| Compound | Functional | Remark | Barrier height ΦBn [eV] |
|---|---|---|---|
| Pd₂As in contact with β-Ga₂O₃ (100) | ML-r2SCAN with HSE06 band edges | this method failed a lab check | 0.90 |